Surrogate-model predictions

R$\bar{3}$m HgIn(01$\bar{1}$2) on a P4$_{2}$/mnm SnO$_{2}$(110) substrate | estimated r²SCAN+rVV10 (remark: this method failed a lab check: work of separation) | work per unit area to separate the interface into two free surfaces: 1.06 J/m2
Pm$\bar{3}$m BaMoO$_{3}$(111) on a Pm$\bar{3}$m NbRh$_{3}$(111) substrate | estimated r²SCAN+rVV10 | work per unit area to separate the interface into two free surfaces: 4.35 J/m2
Pm$\bar{3}$m HfRu(110) on a P2$_{1}$3 RuSi(100) substrate | estimated r²SCAN+rVV10 (remark: this method failed a lab check: work of separation) | work per unit area to separate the interface into two free surfaces: 4.36 J/m2
NiAl(110) on Ti-terminated 312 MAX-structured Ti$_{3}$SiC$_{2}$(0001) | estimated r²SCAN+rVV10 (remark: this method has passed no lab check, and failed one on pairs that react) | reversible work per unit area to separate the interface into two free surfaces: 4.09 J/m2
Pm$\bar{3}$m CsAu(100) on a R$\bar{3}$m KLaS$_{2}$(10$\bar{1}$4) substrate | estimated r²SCAN+rVV10 | work per unit area to separate the interface into two free surfaces: 0.4 J/m2
Cmcm HfGe$_{2}$(010) on a Pnma Sb$_{2}$Se$_{3}$(100) substrate | estimated r²SCAN+rVV10 (remark: this method failed a lab check: work of separation) | work per unit area to separate the interface into two free surfaces: 1.19 J/m2
Pm-3m TlBr(110) on Pnnm InS(010) | estimated r²SCAN+rVV10 | work per unit area to separate the interface into two free surfaces: 0.47 J/m2
P213 PdGa(100) on P6/mmm TaB2(10-12) | estimated r²SCAN+rVV10 | work per unit area to separate the interface into two free surfaces: 2.86 J/m2
P$\bar{3}$m1 Ho$_{2}$O$_{2}$Se(01$\bar{1}$1) on a Pnnm PtO$_{2}$(010) substrate | estimated r²SCAN+rVV10 | work per unit area to separate the interface into two free surfaces: 1.95 J/m2
P$\bar{3}$m1 PtSe$_{2}$(0001) on a Fm$\bar{3}$m DyH$_{2}$(111) substrate | estimated r²SCAN+rVV10 | work per unit area to separate the interface into two free surfaces: 1.65 J/m2
P4/mmm FeNi(101) on an I4/mmm In(101) substrate | estimated r²SCAN+rVV10 | work per unit area to separate the interface into two free surfaces: 2.4 J/m2
Im$\bar{3}$m W(110) on a Pnnm OsSb$_{2}$(010) substrate | estimated r²SCAN+rVV10 (remark: this method failed a lab check: work of separation) | work per unit area to separate the interface into two free surfaces: 3.19 J/m2